Estimated by a model fitted to DFT

compound & functional & remark & result \\
\hline
hexagonal Ti(10-11) on a rhombohedral B6P(10-11) substrate & ML-predicted r2SCAN+rVV10 & this method failed a lab check: work of separation & work per unit area to separate the interface into two free surfaces 5.1 J/m^2 \\
Fm-3m LaS(100) on Pm-3m KZnF3(100) & ML-predicted r2SCAN+rVV10 & this method failed a lab check: work of separation & work per unit area to separate the interface into two free surfaces 1.3 J/m^2 \\
rhombohedral CaCN2(01-12) on a trigonal SiO2(10-10) substrate & ML-predicted r2SCAN+rVV10 & - & work per unit area to separate the interface into two free surfaces 2.3 J/m^2 \\
hexagonal Tl(10-11) on a hexagonal Mg(0001) substrate & ML-predicted r2SCAN+rVV10 & - & work per unit area to separate the interface into two free surfaces 1.1 J/m^2 \\
orthorhombic PdSi(101) on a cubic ZnSe(111)A substrate & ML-predicted r2SCAN+rVV10 & this method failed a lab check: work of separation & work per unit area to separate the interface into two free surfaces 0.9 J/m^2 \\
orthorhombic Pd3Te2(010) on a tetragonal Cr5B3(001) substrate & ML-predicted r2SCAN+rVV10 & - & work per unit area to separate the interface into two free surfaces 3.8 J/m^2 \\
P3121 IrGe4(10-10) on I4/mcm Ni2B(101) & ML-predicted r2SCAN+rVV10 & - & work per unit area to separate the interface into two free surfaces 3 J/m^2 \\
tetragonal IrO2(110) on an orthorhombic CrB4(100) substrate & ML-predicted r2SCAN+rVV10 & - & work per unit area to separate the interface into two free surfaces 3.8 J/m^2 \\
tetragonal MnPd(001) on a rhombohedral RbPrSe2(10-14) substrate & ML-predicted r2SCAN+rVV10 & this method failed a lab check: work of separation & work per unit area to separate the interface into two free surfaces 1.2 J/m^2 \\
tetragonal Zr2Ni(211) on an orthorhombic BaH2(001) substrate & ML-predicted r2SCAN+rVV10 & this method failed a lab check: work of separation & work per unit area to separate the interface into two free surfaces 1.5 J/m^2 \\
cubic NbO(100) on an orthorhombic ZrGe2(010) substrate & ML-predicted r2SCAN+rVV10 & - & work per unit area to separate the interface into two free surfaces 3.7 J/m^2 \\
RuAl(110) bonded to C54-structured TiSi2(111) & ML-predicted r2SCAN+rVV10 & this method has passed no lab check, and failed one on pairs that react & reversible work per unit area to separate the interface into two free surfaces 3.6 J/m^2 \\
hexagonal Mg(10-10) on a tetragonal Nb4O5(101) substrate & ML-predicted r2SCAN+rVV10 & - & work per unit area to separate the interface into two free surfaces 1.9 J/m^2 \\
tetragonal Pt3Ge(211) on a hexagonal Lu(0001) substrate & ML-predicted r2SCAN+rVV10 & - & work per unit area to separate the interface into two free surfaces 5 J/m^2 \\
hexagonal CoSn(10-10) on a cubic Nb(110) substrate & ML-predicted r2SCAN+rVV10 & - & work per unit area to separate the interface into two free surfaces 3.6 J/m^2 \\
cubic LaNi2(110) on a cubic CsBr(110) substrate & ML-predicted r2SCAN+rVV10 & this method failed a lab check: work of separation & work per unit area to separate the interface into two free surfaces 0.5 J/m^2 \\